Machine-learning estimates for materials that may not exist:

1. interface of KTaxNb1−xO3 (x = 0.25) with potassium tantalate grown on PrScO3(001): an ML model of a dielectric-dependent hybrid+SOC (remark: this method failed a lab check) conduction band offset (KTaO3 relative to KTa0.25Nb0.75O3) 0.57 eV
2. interface of yttrium orthoaluminate with silver antimonate grown on LaAl0.75Sc0.25O3(001): an ML model of a dielectric-dependent hybrid+SOC (remark: this method failed a lab check) conduction band offset (AgSbO3 relative to YAlO3) -4.04 eV
3. β-Al0.25Ga1.75O3/β-Al0.5In0.5GaO3 on β-Al1.25In0.25Lu0.5O3(−201): an ML model of a dielectric-dependent hybrid+SOC (remark: this method failed a lab check) conduction band offset (β-Al0.5In0.5GaO3 relative to β-Al0.25Ga1.75O3) -0.05 eV
4. interface of SrZrxTi1−xO3 (x = 0.5) with calcium hafnate grown on CaTiO3(001): an ML model of a dielectric-dependent hybrid+SOC (remark: this method failed a lab check) conduction band offset (CaHfO3 relative to SrZr0.5Ti0.5O3) 1.92 eV